All values below are estimates from a machine-learned model of what the named method would give, not calculations or measurements. Some random noise has been added.

Checked the surrogate r2SCAN+rVV10 relaxed work of separation (impurity left on the energetically preferred surface) for Au(001) on TiSi(110) (FeB structure) with 9.9e14 Cl atoms per square centimetre trapped beneath the film (remark: this method has passed no lab check, and failed one on pairs that react) and got 0.4 J/m².
The surrogate r2SCAN+rVV10 data give the relaxed work of separation for Sr(001) bonded to ZrC(001) (rock salt structure) with 1.38 ML of O in between (remark: this method has passed no lab check, and failed one on pairs that react) as about 0.4 J/m².
Entry for Mg(0001)/LiF(110) (rock salt structure) with 1.3e15 Cl atoms per square centimetre between film and substrate (remark: not checked against measurements): surrogate r2SCAN meta-GGA work of separation (relaxed separated slabs minus the joined interface, per unit area, with the impurity on its preferred side) = about 0.52 J/m².
At the surrogate r2SCAN meta-GGA level, the impurity-modified work of separation for the Au(111)-on-TiSi(001) (FeB structure) interface carrying F at an areal density of 6.4 nm^-2 (remark: not checked against measurements) is 0.6 J/m².
The surrogate r2SCAN meta-GGA value of the interfacial work of separation (both surfaces relaxed, impurity retained by the one that binds it more strongly) for the interface between Ga(010) and Sr-terminated SrVO$_3$(001) (cubic perovskite structure) containing H at a dose of 6.9e14 cm^-2 (remark: not checked against measurements) is about 0.6 J/m².
In the surrogate r2SCAN meta-GGA description of the Sn(100)/Si-terminated Ti$_3$SiC$_2$(0001) (312 MAX structure) stack with 0.90 ML of Cl between the layers (remark: not checked against measurements), the separation energy per unit area (after relaxation, impurity kept on the side that minimizes the energy) is 0.2 J/m².
For W(110) on NbO(110) (niobium monoxide structure) with N impurities at 8.0e14 cm⁻² trapped beneath the film (remark: not checked against measurements), the relaxed separation work at the surrogate r2SCAN meta-GGA level of theory is 3.0 J/m².
Method: surrogate r2SCAN meta-GGA; property: work of separation (relaxed, with the impurity staying on whichever surface gives the lower energy); structure: RuAl(110) on YF$_3$(111) (β-YF3 structure) with 1.3e15 atoms/cm² of F trapped beneath the film (remark: not checked against measurements); value: 0.6 J/m².
For the NiAl(110)/Mo$_5$Si$_3$(101) (W5Si3 structure) junction incorporating 9.6 atoms of S per square nanometre (remark: not checked against measurements), we find the surrogate r2SCAN meta-GGA work of adhesion (energy per area to part the interface into relaxed surfaces, leaving the impurity where the energy is lower) to be about 1.1 J/m².
Based on surrogate r2SCAN meta-GGA, the work of adhesion (energy per area to part the interface into relaxed surfaces, leaving the impurity where the energy is lower) for Rh(111) on LiF(110) (rock salt structure) with C at an areal density of 12.8 nm^-2 where the two meet (remark: not checked against measurements) is estimated at 0.4 J/m².
Within surrogate r2SCAN+rVV10, the work of separation (relaxed separated slabs minus the joined interface, per unit area, with the impurity on its preferred side) for the Ni(111)/ZrN(110) (rock salt structure) interface with 2.3e14 atoms/cm² of Mg (remark: this method has passed no lab check, and failed one on pairs that react) comes to 3.3 J/m².
The entry for the Ir(111)/RuO$_2$(101) (rutile structure) interface with Cl at a coverage of 0.53 ML (remark: this method has passed no lab check, and failed one on pairs that react) records the surrogate r2SCAN+rVV10 relaxed film-substrate work of separation as about 0.63 J/m².
The surrogate r2SCAN+rVV10 result for the separation energy per unit area (after relaxation, impurity kept on the side that minimizes the energy) of the interface between Ag(111) and ZrN(001) (rock salt structure) containing 9.5e14 atoms/cm² of Mn (remark: this method has passed no lab check, and failed one on pairs that react) is about 3.1 J/m².
